Machine-learning estimates, not calculations

crystal & space group & case & theory & result \\
\hline
C & - & Hf_C–V_C complex in the 0 charge state, diamond-cubic & surrogate r2SCAN & migration barrier 9.33 eV \\
GeO2 & P42/mnm & 0 state of S on interstitial sites, rutile & ML-predicted HSE06 & rate-limiting migration barrier 0.83 eV \\